Surrogate-model predictions for real and hypothetical materials (not calculations):

| formula | space group | case | method | phonon thermal conductivity for a grain size of 100 nm [W/mK] |
|---|---|---|---|---|
| triclinic Na3CoTe2 | #1 | T/K = 300 | ML-r²SCAN | 0.66 |
| Sr2Cu2ZrS5 | C2/m | at 300 K | ML-r2SCAN+rVV10 | 1.46 |
| cubic K3SbO3 | #217 | T/K = 300 | ML-r²SCAN | 0.96 |
| alpha-HfNCl | - | T/K = 300 | ML-r2SCAN+rVV10 | 7.0 |
| triclinic Ca8SnGeP8 | #2 | T/K = 300 | ML-r2SCAN+rVV10 | 1.55 |
| monoclinic Rb2Ca3Si3O10 | #15 | T/K = 300 | ML-r²SCAN | 1.74 |
| monoclinic BaTaCo3S7 | #6 | T/K = 300 | ML-r2SCAN+rVV10 | 1.32 |
| orthorhombic LiAlSiO4 | #62 | T/K = 300 | ML-r²SCAN | 6.2 |
| monoclinic Li3Ni2TiO6 | #5 | T/K = 300 | ML-r2SCAN+U | 3.89 |
| KErS2 | R-3m | at 300 K | ML-r2SCAN+rVV10 | 3.82 |
| triclinic RhPS4 | #2 | T/K = 300 | ML-r2SCAN+rVV10 | 5.3 |
| Ni5Mn2O8 | Immm | at 300 K | ML-r2SCAN+U | 8.4 |